Estimates for ideal, clean interfaces

[ML-predicted r²SCAN+rVV10] cubic yttrium hexaboride (111)/trigonal hafnium ditelluride (0001): work per unit area to separate the interface into two free surfaces = 0.49 J/m2